largely disordered AgAl on a-SiO₂; ML-DFT (r2SCAN) (remark: a learned potential made the glass; this method failed a lab check); effective work function 3.92 eV
Fe3Y on amorphous ZrO2 with 4.5 O/nm² between them; ML-DFT (r2SCAN) (remark: a learned potential made the glass; this method failed a lab check); effective work function 3.67 eV
crystalline Zr₃ScN₄ on a-HfO₂, interfacial oxygen 2 nm⁻²; ML-DFT (r2SCAN) (remark: a learned potential made the glass; this method failed a lab check); effective work function 3.89 eV
TcSi₃ on a-ZrO₂; ML-DFT (r2SCAN) (remark: a learned potential made the glass; this method failed a lab check); effective work function 3.91 eV
Ta₃Al on a-Al₂O₃; ML-DFT (r2SCAN) (remark: a learned potential made the glass; this method failed a lab check); effective work function 3.80 eV
RhZr on a-Al₂O₃, interfacial oxygen 7 nm⁻²; ML-DFT (r2SCAN) (remark: a learned potential made the glass; this method failed a lab check); effective work function 4.18 eV
Zn₃Zr on a-Al₂O₃; ML-DFT (r2SCAN) (remark: a learned potential made the glass; this method failed a lab check); effective work function 3.78 eV
largely disordered Be3W on amorphous HfO2; ML-DFT (r2SCAN) (remark: a learned potential made the glass; this method failed a lab check); effective work function 3.81 eV
largely disordered La3Hf on amorphous HfO2 with 4.5 O/nm² between them; ML-DFT (r2SCAN) (remark: a learned potential made the glass; this method failed a lab check); effective work function 3.30 eV
Mg₃Tc on a-SiO₂; ML-DFT (r2SCAN) (remark: a learned potential made the glass; this method failed a lab check); effective work function 3.30 eV
PtTa on a-HfO₂, interfacial oxygen 2 nm⁻²; ML-DFT (r2SCAN) (remark: a learned potential made the glass; this method failed a lab check); effective work function 4.21 eV
largely disordered PtY on a-HfO₂; ML-DFT (r2SCAN) (remark: a learned potential made the glass; this method failed a lab check); effective work function 3.47 eV
IrBe on a-Al₂O₃; ML-DFT (r2SCAN) (remark: a learned potential made the glass; this method failed a lab check); effective work function 4.37 eV
TiTc on a-ZrO₂; ML-DFT (r2SCAN) (remark: a learned potential made the glass; this method failed a lab check); effective work function 3.94 eV
MoRu on a-SiO₂; ML-DFT (r2SCAN) (remark: a learned potential made the glass; this method failed a lab check); effective work function 4.14 eV
Zr₃Mo on a-Al₂O₃, interfacial oxygen 4.5 nm⁻²; ML-DFT (r2SCAN) (remark: a learned potential made the glass; this method failed a lab check); effective work function 3.62 eV